Values estimated by a neural network for known or invented materials (not first-principles results).

When tetragonal TiP3O10 (space group P-4m2) is calculated with ML-r2SCAN+U+rVV10, the compressional wave velocity is 5.78 km/s. We ran ML-r2SCAN+rVV10 on HgAs4Se2 (space group R-3m) and found that its compressional wave velocity is 2.96 km/s. When orthorhombic LaPd4Sb (space group Cmmm) is calculated with ML-DFT-r2SCAN, the compressional wave velocity is 4.26 km/s. We ran ML-DFT-r2SCAN on NaNi(SO4)F (space group Pnma) and found that its compressional wave velocity is 5.87 km/s. When La3IrRh2 (space group Cmmm) is calculated with ML-DFT-r2SCAN, the compressional wave velocity is 3.42 km/s. We ran ML-DFT-r2SCAN on tetragonal Mg2Sn5Pd (space group I4/mmm) and found that its compressional wave velocity is 3.27 km/s. When monoclinic Ta2WSe2S4 (space group Cm) is calculated with ML-r2SCAN+rVV10, the compressional wave velocity is 3.52 km/s. When monoclinic Ru13Ga5 (space group C2/m) is calculated with ML-DFT-r2SCAN, the compressional wave velocity is 6.03 km/s. When orthorhombic BaAu2Ga4 (space group Immm) is calculated with ML-DFT-r2SCAN, the compressional wave velocity is 3.41 km/s. When monoclinic ScTaO4 (space group P2/c) is calculated with ML-DFT-r2SCAN, the compressional wave velocity is 6.61 km/s. When monoclinic RaS4O13 (space group C2/c) is calculated with ML-DFT-r2SCAN, the compressional wave velocity is 3.10 km/s. We ran ML-DFT-r2SCAN on tetragonal CeRhSi (space group I4_1md) and found that its compressional wave velocity is 4.43 km/s.